# Estimates from a network trained on simulations for known or invented materials (not first-principles results)

- Ti10Al3Sb3 [Fmm2]: ML-r2SCAN meta-GGA maximum plasma frequency 2.70 eV